Estimates, from a fitted model

# ML-estimated energy of formation [eV per atom]; ML-estimated Young's modulus [GPa]; ML-estimated melting point [kelvins]; ML-estimated highest optical mode frequency [cm⁻¹]; ML-estimated Debye temperature θ_D [kelvin]
Tl2I6Sn -0.55, 18.9, 626, 159, 103
FeTaSe4 -0.67, 59, 1370, 284, 202
LaGeCo2 -0.47, 105, 1481, 268, 281
NiSbCI3 0.03, 23.5, 624, 791, 132
Ir4Hg13 0.07, 73, 850, 168, 137
Y2Sr2O5 -3.5, 150, 2334, 623, 433
Mn5Ga3 -0.19, 155, 1279, 271, 401
Nb5Au3 (space group No. 140) -0.13, 171, 1821, 247, 253